Every entry in this file is a machine-learned estimate of what the listed functional would return, not a calculated or measured result. Some random noise has been added.

In estimated r2SCAN, the relaxed work of adhesion associated with the Os(0001)/ReB2(11-20) (rhenium diboride structure) stack with O at a dose of 1.1e15 cm^-2 between the layers (remark: not checked against measurements) is 1.8 J/m2.
Estimated HSE06 puts the total binding energy (neutral cluster relative to all its separate neutral parts, positive if bound) for a single Ga2SbV defect in germanium at 2.42 eV.
For the segregation energy (final minus initial energy as the dopant leaves the semiconductor interior for the best interface site) for an extra Nb atom between lattice sites at an interface site in the Cu/Si(001) stack (remark: an idealized interface), the estimated r2SCAN value is -0.9 eV.
With the estimated r2SCAN functional, the interface segregation energy (referenced to the dopant inside the semiconductor, negative if the best interface site attracts it) for a substitutional P atom at an interface site in the PtZn/Si(001) stack (remark: an idealized interface) works out to -1.3 eV.
With estimated HSE06, the association energy (energy released on pairing, with all species neutral) for As on the N sublattice and Ba on the B sublattice on neighbouring sites in bulk hexagonal BN is about 1.96 eV.
We report the estimated r2SCAN interfacial work of separation for the Ag(111)/B-ended TiB2(0001) (aluminium diboride structure) boundary decorated with 7.2e14 Si atoms per square centimetre (remark: not checked against measurements) as 1.1 J/m².
When AlN containing an extra B atom between lattice sites and H at an interstitial site as nearest neighbours is treated with estimated HSE06, the association energy (energy released on pairing, with all species neutral) is 2.5 eV.
For the W(110)/SiO2(0001) (quartz structure) stack with 12.2 atoms/nm² of Al between the layers (remark: not checked against measurements), the estimated r2SCAN impurity-modified work of separation is 0.03 J/m².
